Machine-learning estimates, not calculations

Within ML-HSE06, N on O's site next to Sn on Hf's site in monoclinic HfO2 is found to have a binding energy (attraction positive) for N_O(+2) + Sn_Hf(0) → N_O–Sn_Hf(+2) of 0.39 eV. A nearest-neighbor pair of Ba replacing a Si atom and Al in place of one Si atom in diamond cubic Si (Fd-3m) was studied in ML-HSE06, where its binding energy (positive if they attract) (between neutral defects) equals 1.69 eV. A complex of gallium at an aluminum site and a La_Al substitution in α-Al2O3 was studied in ML-estimated HSE06, where its binding energy with the Fermi level at the valence band's top equals 0.02 eV. Within surrogate HSE06, a gallium interstitial next to an O_i interstitial in hexagonal GaN is found to have a binding energy (Fermi level at mid-gap) of 1.9 eV. The 1NN complex of Si on the C sublattice with substitutional Mo on the Si site in 4H-SiC (P63mc) was studied in ML-estimated HSE06, where its pair binding energy for a Fermi level at the valence band's top equals 0.89 eV. The 1NN complex of Ga on the Zr sublattice with the Fe-on-Zr substitution in monoclinic ZrO2 was studied in ML-predicted HSE06, where its binding energy for Fe_Zr(-2) + Ga_Zr(-1) → Fe_Zr–Ga_Zr(-3) equals -0.16 eV. The Ge_Ga-Hf_In complex in InGaZnO4 (P2/m) (an ordered alloy) was studied in estimated HSE06, where its binding energy (positive if they attract) (Ge_Ga(+1) + Hf_In(+1) → Ge_Ga–Hf_In(+2)) equals -0.2 eV.